Rough figures, taken from calculations and perturbed at random

formula & space group & case & method & remark & result \\
\hline
monoclinic ZrO$_2$ & #14 & F–Si defect pair (F$_{i}$–Si$_{Zr}$) & approximate HSE06 hybrid DFT & some electrons of Si_Zr–F_i(-3) may be the host's own; Si_Zr–F_i can rearrange into a lower defect & E(−1/−3) - E$_{VBM}$ 5.26 eV \\
wurtzite GaN & P63mc & Cd on Ga's site next to Sn on Ga's site & approximate HSE06 hybrid DFT & - & E(+1/0) - E$_{VBM}$ 0.38 eV \\